Approximate values: calculated results with some random noise added.

For a system consisting of S on O's site next to Ti on Ga's site in β-Ga2O3 (C2/m), the approximate HSE06 metastable transition level below conduction band (+3/+2) is 2.1 eV.
In the approximate HSE06 description of Si0.75Ge0.25 on (001) Si with As substitution for either Ge or Si at the interface (sheet concentration of 1.69×10¹⁴ atoms/cm²) (remark: the alloy is an ordered stand-in), the segregation energy (from the interior of Si0.75Ge0.25) is -0.01 eV.
In approximate r²SCAN, the top of the highest hop in which the guest moves associated with the Nb–vacancy pair moving on the Co sublattice in hcp Co (P63/mmc, #194) is 0.3 eV.
In this work, the migration barrier (in all three dimensions) for the Zn–vacancy pair moving on the Cu sublattice in Cu at the approximate r²SCAN level is 0.56 eV.
Turning to interstitial Ar diffusion in hexagonal BN (P63/mmc, #194, neutral charge state), the approximate HSE06 migration barrier (within the (0 0 1) plane) amounts to about 0.13 eV.
The entry for Sn in place of Ge or Si at the interface of Ge on Si(111) (0.65×10¹⁴ per cm²) records the approximate r²SCAN shift of the band offsets (Ge less Si) as about -0.01 eV.
Within the approximate r2SCAN+rVV10 with HSE06 band edges approximation, the hole barrier for ML GeS supported on Cd(0001) (remark: this method failed a lab check: a barrier's change between two contacts, against spectra) takes the value 1.74 eV.
